Machine-learning estimates, not calculations

{"compound": "film of cubic HfIr3(111) on orthorhombic AuSn4(010)", "method": "ML-r2SCAN+rVV10", "interfacial work of separation [J m-2]": 2.6}
{"compound": "Ti(0001)/brookite-structured TiO2(110) stack", "method": "ML-r2SCAN+rVV10", "remark": "this method failed a lab check: a work of adhesion's change between two substrates", "interfacial work of separation [J m-2]": 3.6}
{"compound": "Mg(0001)/4H-structured SiC(11−20) stack", "method": "ML-r2SCAN+rVV10", "remark": "this method failed its lab check", "interfacial work of separation [J m-2]": 2.2}
{"compound": "film of cubic PrB6(111) on hexagonal Pd2Ge(11-21)", "method": "ML-r2SCAN+rVV10", "interfacial work of separation [J m-2]": 1.9}
{"compound": "film of cubic CoAl(111) on cubic LaH2(111)", "method": "ML-r2SCAN+rVV10", "interfacial work of separation [J m-2]": 3.5}
{"compound": "film of cubic YPt2(111) on hexagonal CaIn2P2(0001)", "method": "ML-r2SCAN+rVV10", "remark": "this method failed a lab check: work of separation", "interfacial work of separation [J m-2]": 2.5}
{"compound": "film of trigonal Zr5Te6(11-20) on cubic TmAu(100)", "method": "ML-r2SCAN+rVV10", "interfacial work of separation [J m-2]": 2.1}
{"compound": "I4/mcm Ta2Si(112) on Imm2 Cu2SnTe3(121)", "method": "ML-r2SCAN+rVV10", "interfacial work of separation [J m-2]": 2.6}